Estimates, from a fitted model

For each compound: ML-estimated volume per atom [Å³]; ML-estimated formation energy [eV per atom]; ML-estimated fusion temperature [kelvin]; ML-estimated Debye temperature [K]
FHKLaO₄Sn, 14.28 -2.6 1427 352
Cs₃N₇O₂₁Pb₂, 15.69 -0.77 639 183
Cd₁₂Ge₁₇In₈O₅₈, 12.47 -1.8 1621 395
RuH7Cl5O7, 14.46 -0.61 305 213
AsF₅Sr, 15.06 -3.1 724 275
Li₂Mg₅O₁₆P₄, 10.44 -3.0 1538 676
TiMnSiN, 11.35 -0.9 1772 612
FeP₂Ti₂Zr, 14.49 -1.1 2019 510
H₂₄CS₂N₈, 9.25 -0.25 400 303
Fe₀.₁₅Mn₂.₈₅CoN₀.₇₄, 11.45 -0.26 1456 453
Ti₃Al₀.₄Ni₀.₆C₂, 11.98 -0.8 2265 659
Cl₂Cu₅O₁₂S₄ (P2₁/c), 14.09 -1.1 691 293
CaPC2Se9, 27.2 -0.17 644 153
Cs6HgS4, 38.2 -1.2 934 117
Cd₄Se₆Sn, 27.5 -0.59 1169 176
C₂H₃BrS (P2₁/c), 14.29 0.00 348 195
C₁₄Ni₄Tb₅, 11.93 -0.30 1825 457
Cl₃H₁₂PRu₅, 10.57 -0.22 637 309
Sr₀.₉Pb₀.₁NiTeO₅, 13.05 -1.8 1674 394
K₃LiO₈W₂, 16.92 -2.3 1069 242
AsF₂KO₂, 15.77 -2.1 706 262
FFeO₃S, 12.77 -1.7 896 398
Nd₄O₇S₃Si₂ (I4₁/amd), 15.67 -3.2 1998 390
Eu₂Ga₁₀Pt₃, 18.33 -0.68 1157 246
Al₃F₇O₉Pd₂Te₃, 12.89 -2.3 1059 368
erbium orthoaluminate, 10.07 -3.8 2190 598
CuKO₃, 14.96 -0.9 796 272
CdW₂, 17.18 0.22 2062 314
Al(OsB)2, 10.69 -0.37 2083 479
ScNiH4NF6, 10.12 -2.2 793 420
SmRb3VO8, 17.70 -2.1 1141 248
CuO₆RuSr₂, 12.26 -2.0 1547 355